These calculated values have been blurred a little, so none is exact.

Using approximate dielectric-dependent hybrid+SOC, we find that the electron barrier from the first layer into the second for the junction between β-(Al<sub>0.375</sub>Ga<sub>0.625</sub>)<sub>2</sub>O<sub>3</sub> and β-AlGaO<sub>3</sub>, strained to β-Ga<sub>2</sub>O<sub>3</sub> (001) is about 0.52 eV.
System: a Si<sub>Hf</sub>-Zr<sub>Hf</sub> pair in ferroelectric orthorhombic hafnium oxide; functional: approximate PBE0; transition level above valence band (-1/-2): about 5.24 eV.
For reference, the approximate r2SCAN (Ansatz, unrelaxed) shift of the electron barrier for sulfur replacing silicon at site 1 (surrounded by 2 Ge and 2 Si) in atomic layer 1 of sample 12 of an amorphous Ti<sub>0.50</sub>(Si,Ge)0.50 contact on Si<sub>0.5</sub>Ge<sub>0.5</sub> is -0.88 eV.
For Zn on Ga's site next to interstitial Be in wurtzite GaN (P63mc), the binding energy (positive if they attract) (between neutral defects) expected from approximate HSE is about 4.3 eV.
The approximate r²SCAN segregation energy (from the interior of Si0.5Ge0.5) for Sb replacing Ge or Si at the interface between Si<sub>0.5</sub>Ge<sub>0.5</sub> and the Si(111) substrate (1.95×10¹⁴/cm²) (remark: the alloy is an ordered stand-in) is about -0.10 eV.
Here the transition level above valence band (+6/+4) for a N<sub>O</sub>-Y<sub>Zr</sub> pair in m-zirconia (remark: N_O–Y_Zr(+6) has rearranged away from the named sites; the host may rearrange around N_O–Y_Zr(+6); N_O–Y_Zr(+6) may not be converged) is given by approximate PBE0 as about 0.82 eV.
Approximate HSE puts the binding energy (positive if they attract) (between neutral defects) for a Nb<sub>W</sub>-O<sub>S</sub> pair in 2H-tungsten disulfide (P6<sub>3</sub>/mmc, hexagonal) at 0.23 eV.
